| Compound | Space group | System | Method | Remark | Charge-state transition level (0/1−) referenced to the VBM [eV] |
|---|---|---|---|---|---|
| RbGa2AsS2 | I-4m2, #119 | rubidium vacancy (V_Rb) | ML-HSE06 | further charges may be stable | 0.20 |
| LaSbTe3 | Pnma, #62 | substitutional magnesium on the antimony site (Mg_Sb) | ML-DD-RSH-CAM | further charges may be stable | 0.00 |